Machine-learning estimates, not calculations

At the surrogate r2SCAN+rVV10 level, the K(110)/MgB-terminated aluminium diboride-type MgB2(10−14) interface (remark: this method has passed no lab check, and failed one on pairs that react) shows a work of separation of 0.88 J m-2.
According to surrogate r2SCAN+rVV10, body-centered tetragonal In(101) grown on cubic BP(111)B (remark: this method failed a lab check: work of separation) has a work of separation of 1.53 J m-2.
According to surrogate r2SCAN+rVV10, bcc Na(100) grown on rhombohedral Sb(01-15) has a work of separation of 0.97 J m-2.
According to surrogate r2SCAN+rVV10, the Ru(0001)/tungsten carbide-type MoC(10−10) interface (remark: this method has passed no lab check, and failed one on pairs that react) has a work of separation of 5.41 J m-2.